CsLiMgO₂ (P4/mmm) | ML-r2SCANh | total (electronic + ionic) dielectric constant 10.4